Learned estimates of DFT results for possibly hypothetical materials (not first-principles results)

Rh5Pb3 (No. 55) by ML-r2SCAN meta-GGA => K0 154 GPa
glassy Ge-Te-Se-Si (35 at.% Te, 15 at.% Se and 7 at.% Si, balance Ge) by ML-r2SCAN+rVV10 (remark: a learned potential made the glass) => volumetric mass density 5.06 g cm⁻³
LuNbO4 (No. 88), O_{i} center, at the allowed chemical potentials that minimize its formation energy by ML-r2SCAN with HSE06 band edges (remark: further charges may be stable) => formation energy with the Fermi level at midgap 2.36 eV
Ti2Pt3Cu2 (No. 12) by ML-r2SCAN meta-GGA => formation energy from the elements -0.69 eV/atom
Cu2YSi(11-21) slab (No. 194) by ML-DFT (PBEsol) => electron work function 3.78 eV
Ca3PN (Pnma), neutral N vacancy, N-rich by ML-r2SCAN meta-GGA => E_form 3.75 eV
Nb5Si3 on ZnTe(001) by ML-r2SCAN meta-GGA => interfacial energy 1.28 J/m²
junction between In0.1875Al0.6875Ga0.125P and InGaAs (In content 6.25%), (110) orientation, at the in-plane lattice constant of Al0.875Ga0.125As by ML-HSE06+SOC (remark: this method failed a lab check) => barrier height for holes going from In0.1875Al0.6875Ga0.125P to In0.0625Ga0.9375As -0.81 eV